Estimates, from a fitted model

# ML-estimated refraction index; ML-estimated modulus of rigidity [GPa]; ML-estimated Debye temperature [K]; ML-estimated band gap E_g [eV]
Br5 Co1 Cs1 Zn1 1.78, 6.8, 130, 3.52
Ba6 Er2 O17 Si4 1.81, 50, 388, 6.37
F3 H4 N1 Ni1 1.49, 23, 450, 4.79
N1 O5 Rb1 Ti1 (Pna2₁) 1.84, 30, 384, 3.21
SmPr7P2O17 1.97, 53, 391, 5.03
Ca4 Co1 Mn2 O9 2.21, 68, 511, 1.59
Eu1 Lu1 O3 2.08, 73, 378, 3.81
F9 Rh5 Se3 2.59, 28, 260, 1.64
P63/mmc F2 1.41, 3.5, 156, 6.33
Cs8 F6 N2 S1 1.63, 7.4, 134, 2.47
Zn3InAs3 3.83, 33, 264, 0.78
Si₂N₁.₄P₀.₆O 2.03, 64, 659, 4.41
Co2 O3 2.93, 110, 619, 1.51
Ba5 F19 Ga3 1.50, 28, 301, 8.36
B2 F6 Na1 V1 1.41, 21, 394, 3.79
P21/c Ti(SiO3)2 1.84, 67, 674, 4.06
F1 N1 Zr1 2.35, 80, 513, 3.14
Al₀.₉Sc₀.₁FO 1.58, 90, 763, 8.42
LiCaF3 1.44, 44, 548, 11.51
NiHSe2 3.44, 19, 226, 0.63
Ag1 Lu1 S2 2.57, 25, 213, 2.56
Cu2 O6 Tm2 Zn1 2.17, 56, 375, 1.99
RuSeF7 1.65, 11, 208, 2.40
Cd₂H₁₆C₄O₁₅Se 1.62, 11, 296, 4.40
Ca2Al8Zn3O17 1.68, 52, 558, 5.65
I0.8Br0.2F5 1.59, 7.6, 180, 3.82
Ce1 Na1 Te2 2.50, 15, 174, 1.81
CrAsS4 3.01, 20, 268, 1.15
Al6 Pb1 Te10 2.88, 14, 181, 1.69
MgS2O7 1.52, 27, 444, 8.14
In₀.₉Sc₀.₁N 2.68, 57, 398, 1.49
Cl6 H8 N2 Pd1 1.77, 7.5, 237, 2.46